Estimates, from a fitted model

For each compound: ML-estimated c lattice parameter [Å]; ML-estimated highest phonon frequency [wavenumbers]
P-3m1 CsLi2LaP2O8: 9.24 1134
P63mc KAl3Se2O6F6: 11.37 896
intermetallic CeRu4Pb6 (I-42m): 9.49 229
Sn0.9869Ba0.0131O2 (tin barium oxide) (P4_2/nmc): 4.205 769
P4/nmm EuNiPF: 9.01 362
P6/mmm CeSb2Rh3: 5.46 242
Zr2CoSe (zirconium cobalt selenide) (P6_3/mmc): 8.82 270
La0.4Gd0.6Cl3 (lanthanum gadolinium chloride) (P6_3/m): 6.38 258
P312 BaMnSbO6: 5.88 724
R-3m Ge0.88Sn0.12Sb6Te10: 35.45 168
I4/mcm Tl4HgTe3: 9.40 141
R32 GdAl3Bi4O12: 12.93 788
intermetallic ScCuGa (P6_3mc): 4.716 260
I4/mmm EuAgFeH2O2: 10.45 1442
P6_3/mmc Ca3SiH12Se2O17: 9.90 2599
Zr5O4 (zirconium oxide) (P6_3/mcm): 7.29 520
Cd2TiS4 (cadmium titanium sulfide) (P4_122): 10.00 395
I-42m Tl2HgAsSe4: 6.69 260
Rh3Mg2S2 (rhodium magnesium sulfide) (R-3m): 11.64 381
P6_3/m Ba10(PO4)6(OH)2: 10.11 1597
CaMn5W6O24 (calcium manganese tungsten oxide) (P-3): 7.32 906
P4/mmm Gd2.5Y2.5Mg5Al12Mn4Si6: 7.18 408
Gd2SnI2 (gadolinium tin iodide) (R-3m): 22.10 168
I4/mmm B2Rh2Au: 8.00 690
Rb3CaMnC3 (rubidium calcium manganese carbide) (R-3): 12.80 1195
P4/nmm SrCoSCl: 11.23 344
R-3m NdTl4Ge2Au: 15.25 177
MgCl3 (magnesium chloride) (R-3): 16.67 370